A fitted model's guesses for known or invented materials

Calculations on a GaAs/GaP heterostructure, (110) orientation, at the in-plane lattice constant of GaP with ML-HSE06 with spin–orbit coupling (remark: this method failed a lab check) yield a ΔE$_{v}$ (GaAs relative to GaP) of 0.79 eV.